{"formula": "Rb2Li2Sc2O5", "sg": "Pna21", "xc": "ML-r²SCAN+rVV10 and r²SCAN", "mean longitudinal optical phonon energy [meV]": 52.4}
{"formula": "LiBe2InSe4", "sg": "I-42m", "xc": "ML-r²SCAN+rVV10 and r²SCAN", "mean longitudinal optical phonon energy [meV]": 42.9}